ML estimates for materials that may not exist (not first-principles results):

ML-r²SCAN with HSE06's shift predicts that amorphous Al-Na-Ge-Ti-O (cation ratio Al:Na:Ge:Ti = 40:33:18:9) (remark: a learned potential made the glass; this method failed a lab check) has a predicted Tauc-plot optical bandgap of 4.87 eV. ML-hybrid DFT (HSE06) predicts that the point defect Te_i in zinc-blende MgTe (remark: further charges may be stable) has a (+/0) defect level above the top of the valence band of 0.64 eV. ML-DFT (r2SCAN) gives Zn3Cd2Au4 (space group Amm2, No. 38) a ΔHf of -0.18 eV per atom. ML-DFT (r2SCAN) predicts that Ti3TlN2 (space group P63/mmc, No. 194) has a predicted VBM–CBM gap of 0.00 eV.